formula	theory	remark	electron barrier from the first layer into the second [eV]
ZnTe/InₓAl₁₋ₓAs (x = 0.625) grown on GaSb(001)	ML-HSE06 with spin–orbit coupling	this method failed a lab check	-1.09
InₓGa₁₋ₓAs (x = 0.125)/In₀.₂₅Al₀.₇₅As₀.₂₅P₀.₇₅ grown on GaP(001)	ML-HSE06 with spin–orbit coupling	this method failed a lab check	-0.24
GaP/AlₓGa₁₋ₓAs (x = 0.6875) grown on GaAs(001)	ML-HSE06 with spin–orbit coupling	this method failed a lab check	0.24
InₓGa₁₋ₓAs (x = 0.375)/AlSb grown on InAs₀.₈₇₅P₀.₁₂₅(001)	ML-HSE06 with spin–orbit coupling	this method failed a lab check	1.23
In₀.₃₁₂₅Al₀.₁₈₇₅Ga₀.₅As₀.₃₁₂₅P₀.₆₈₇₅/InAs₁₋ₓPₓ (x = 0.8125) grown on InP(001)	ML-HSE06 with spin–orbit coupling	this method failed a lab check	-0.37
AlAs₁₋ₓPₓ (x = 0.6875)/GaAs₁₋ₓSbₓ (x = 0.25) grown on GaAs(001)	ML-HSE06 with spin–orbit coupling	this method failed a lab check	0.27
In₀.₅Al₀.₃₇₅Ga₀.₁₂₅As/CdSe grown on In₀.₆₈₇₅Al₀.₃₁₂₅As(001)	ML-HSE06 with spin–orbit coupling	this method failed a lab check	-0.38
GaSb/AlₓGa₁₋ₓSb (x = 0.125) grown on GaAs₀.₃₇₅Sb₀.₆₂₅(001)	ML-HSE06 with spin–orbit coupling	this method failed a lab check	0.03
InₓGa₁₋ₓAs (x = 0.25)/HgₓZn₁₋ₓSe (x = 0.625) grown on InP(001)	ML-HSE06 with spin–orbit coupling	this method failed a lab check	-0.53
Cd₀.₈₁₂₅Mg₀.₁₈₇₅S₀.₀₆₂₅Te₀.₉₃₇₅/Cd₀.₆₈₇₅Mg₀.₃₁₂₅S₀.₂₅Te₀.₇₅ grown on ZnTe(001)	ML-HSE06 with spin–orbit coupling	this method failed a lab check	-0.11
In₀.₆₈₇₅Ga₀.₃₁₂₅As₀.₅₆₂₅P₀.₄₃₇₅/GaAs₁₋ₓSbₓ (x = 0.625) grown on In₀.₂Ga₀.₈As(001)	ML-HSE06 with spin–orbit coupling	this method failed a lab check	0.50
InₓGa₁₋ₓAs (x = 0.9375)/GaAs₁₋ₓSbₓ (x = 0.75) grown on InAs(001)	ML-HSE06 with spin–orbit coupling	this method failed a lab check	0.61
Al₀.₄₃₇₅Ga₀.₅₆₂₅As₀.₆₂₅Sb₀.₃₇₅/AlP₁₋ₓSbₓ (x = 0.3125) grown on InP(001)	ML-HSE06 with spin–orbit coupling	this method failed a lab check	-0.37
GaAs₁₋ₓSbₓ (x = 0.5)/Hg₀.₁₂₅Zn₀.₈₇₅Se₀.₃₁₂₅Te₀.₆₈₇₅ grown on InP(001)	ML-HSE06 with spin–orbit coupling	this method failed a lab check	0.29
In₀.₂₅Al₀.₁₈₇₅Ga₀.₅₆₂₅As/MgS₁₋ₓTeₓ (x = 0.125) grown on GaAs(001)	ML-HSE06 with spin–orbit coupling	this method failed a lab check	0.50
GaN/HgₓCd₁₋ₓO (x = 0.375) grown on ZnO(0001)	ML-HSE06 with spin–orbit coupling	this method failed a lab check	-1.25
Si₁₋ₓGeₓ (x = 0.75)/Si₁₋ₓGeₓ (x = 0.6875) grown on Si(001)	ML-HSE06 with spin–orbit coupling	this method failed a lab check	-0.02
AlₓGa₁₋ₓAs (x = 0.5625)/GaAs grown on In₀.₂₅Ga₀.₇₅As(001)	ML-HSE06 with spin–orbit coupling	this method failed a lab check	-0.44
Ge/GaAs0.75Sb0.25 on GaAs(001)	ML-HSE06 with spin–orbit coupling	this method failed a lab check	0.02
In₀.₁₈₇₅Ga₀.₈₁₂₅As₀.₁₈₇₅P₀.₈₁₂₅/GaAs₁₋ₓPₓ (x = 0.4375) grown on InP(001)	ML-HSE06 with spin–orbit coupling	this method failed a lab check	-0.03
In₀.₁₈₇₅Al₀.₈₁₂₅As₀.₈₇₅Sb₀.₁₂₅/InₓAl₁₋ₓAs (x = 0.625) grown on GaSb(001)	ML-HSE06 with spin–orbit coupling	this method failed a lab check	-0.47
Ge0.96875Sn0.03125/Si0.96875Sn0.03125 on GaAs(110)	ML-HSE06 with spin–orbit coupling	this method failed a lab check	-0.35
GaAs0.1875Sb0.8125/In0.0625Al0.9375As on InAs(110)	ML-HSE06 with spin–orbit coupling	this method failed a lab check	0.11
Si₁₋ₓGeₓ (x = 0.125)/Si₀.₆₅₆₂₅Ge₀.₂₈₁₂₅Sn₀.₀₆₂₅ grown on Si₀.₇₅Ge₀.₂₅(001)	ML-HSE06 with spin–orbit coupling	this method failed a lab check	0.13
GaSb/In0.375Al0.625As0.4375Sb0.5625 on CdSe0.5625Te0.4375(110)	ML-HSE06 with spin–orbit coupling	this method failed a lab check	0.11
In₀.₆₈₇₅Al₀.₁₂₅Ga₀.₁₈₇₅As/In₀.₈₁₂₅Al₀.₁₈₇₅As₀.₆₂₅Sb₀.₃₇₅ grown on In₀.₇₅Al₀.₂₅As(001)	ML-HSE06 with spin–orbit coupling	this method failed a lab check	0.22
MgS₁₋ₓTeₓ (x = 0.5625)/InₓAl₁₋ₓAs (x = 0.0625) grown on GaSb(110)	ML-HSE06 with spin–orbit coupling	this method failed a lab check	-0.58
In0.375Ga0.625As0.4375P0.5625/In0.5Al0.125Ga0.375As on GaP(001)	ML-HSE06 with spin–orbit coupling	this method failed a lab check	-0.29
Si₁₋ₓGeₓ (x = 0.75)/Si₁₋ₓGeₓ (x = 0.125) grown on Si₀.₂₅Ge₀.₇₅(001)	ML-HSE06 with spin–orbit coupling	this method failed a lab check	-0.60
InₓGa₁₋ₓP (x = 0.5)/In₀.₅Al₀.₄₃₇₅Ga₀.₀₆₂₅As grown on AlP₀.₈₇₅Sb₀.₁₂₅(110)	ML-HSE06 with spin–orbit coupling	this method failed a lab check	-0.29
InP/Al₀.₂₅Ga₀.₇₅As₀.₃₇₅Sb₀.₆₂₅ grown on InP(001)	ML-HSE06 with spin–orbit coupling	this method failed a lab check	0.47
In₀.₃₁₂₅Al₀.₃₁₂₅Ga₀.₃₇₅As₀.₃₁₂₅Sb₀.₆₈₇₅/GaSb grown on AlP(001)	ML-HSE06 with spin–orbit coupling	this method failed a lab check	0.08